1. P-3m1 Ag2BaS2(10-11) on Fm-3m Cu(111), fit 2: ML-r2SCAN+rVV10 (remark: this method failed a lab check) work of separation W_sep 1.3 J/m2